Predictions of a model fitted to DFT for possibly hypothetical materials.

ML-r2SCAN run on ScTaSi2O8 (I-4m2), at a temperature of 300 K finished: frequency below which heat is carried (90%) = 256 cm-1